Surrogate-model predictions for possibly hypothetical materials (not simulated directly).

According to ML-r2SCAN+U shifted to the HSE06 gap, triclinic K5Co2O5 (No. 2) has a photovoltaic efficiency limit of a 0.5 μm film from direct optical transitions of 1.9 %.

At the ML-r2SCAN+rVV10 shifted to the HSE06 gap level, trigonal Li4GaCl5 (No. 156) shows a direct contribution to the absorption coefficient at 589 nm of 0.0 per μm.

At the ML-r2SCAN+rVV10 and r2SCAN level, SrZn6Rh2Se10 (I4/mcm) shows a hole-polaron mass m_pol of 1.20 m0.

At the ML-DFT-r2SCAN level, tetragonal Co2PtSb (No. 119) shows an opaque-surface solar absorptance α_sol of 41.1 %.